A (112) slab of C11H9F3N4O2 (P-1) (from the bulk band edges) was studied in ML-r2SCAN, where its valence band maximum below the vacuum level equals 6.12 eV. Within an ML model of a dielectric-dependent hybrid with spin–orbit coupling, the KxAg1−xTaO3 (x = 0.5)/AgNbO3 heterojunction, strained to KTaO3 (001) (remark: this method failed a lab check) is found to have a ΔEv (K0.5Ag0.5TaO3 relative to AgNbO3) of -0.62 eV. Within ML-r2SCAN+rVV10 with HSE06 band edges, ZnTe (110) with a Sm2O2Se (01-11) overlayer (remark: 4f levels left out) is found to have a ΔEv (Sm2O2Se relative to ZnTe) of -0.66 eV. stephanite (Ag5SbS4) was studied in ML-r2SCAN, where its εs equals 16.3. K5Mn4O15 (P-3c1) was studied in ML-r2SCAN, where its heat of formation equals -1.59 eV per atom. Within ML-r2SCAN+D3, Se50Te41Si6Ga3 glass (remark: a learned potential made the glass) is found to have a formation energy of -0.05 eV per atom. Li2KTaSe4 (I-42m) was studied in ML-HSE06, where its estimated band gap equals 2.73 eV. Within ML-r2SCAN+rVV10 with HSE06 band edges, monolayer ZrS2 on Pd(111) (remark: this method failed a lab check) is found to have an electron Schottky barrier of 0.62 eV. Y6Ge2C (P21/c) was studied in ML-r2SCAN, where its heat of formation equals -0.66 eV per atom. Within ML-r2SCAN, Sr8Ca4Pd3Au3 (Cm) is found to have an estimated band gap of 0.00 eV. C2H6CdO6 (P21/c) was studied in ML-r2SCAN+rVV10, where its mh equals 5.5 m₀. P4/mmm TiAl(101) on Fd-3m Ge(100) was studied in ML-r2SCAN+rVV10 (remark: this method failed a lab check), where its work of separation W_sep equals 2.43 J/m^2. CrV3O8 (R3m) was studied in ML-r2SCAN+U, where its heat of formation equals -2.34 eV per atom. HfRhRuAl (F-43m) was studied in ML-r2SCAN, where its plasma frequency ωp equals 1.33 eV. SmCuS2 (P21/c) was studied in ML-r2SCAN, where its clamped-ion permittivity ε∞ computed with the r2SCAN functional equals 8.7. Within ML-r2SCAN+rVV10, ZrO2-BaO-TiO2 glass (molar ratio 52:27:21) (remark: a learned potential made the glass) is found to have a formation energy of -3.53 eV per atom. Zinc-site lithium (Li(Zn)) in Zn2TeSe (P-4m2) was studied in ML-HSE06 (remark: further charges may be stable), where its ε(0/-) − Ev equals 0.04 eV. Within ML-r2SCAN+U+rVV10, a (013) slab of FeNbO4 (P21212) is found to have a surface energy γ of 1.23 J/m^2. AgSrZnTlTe4 (Pc) was studied in ML-HSE06, where its estimated band gap equals 0.98 eV. ZnAl2S2Se2 (C2) was studied in ML-HSE06, where its high-frequency dielectric constant ε∞ equals 5.10. Zn2MgGa2P4 (C2/m) was studied in ML-r2SCAN, where its conduction-band effective mass equals 0.32 m₀. Sn5RhIr4 (P4/mmm) was studied in ML-r2SCAN, where its plasma frequency ωp equals 5.18 eV. The (102) surface of C4H6FN3Zn (I-42d) (from the bulk band edges) was studied in ML-r2SCAN+rVV10, where its valence band maximum below the vacuum level equals 7.01 eV. A (210) slab of Tm3InN (Pm-3m) was studied in ML-r2SCAN, where its F adsorption energy (r2SCAN) equals -3.43 eV.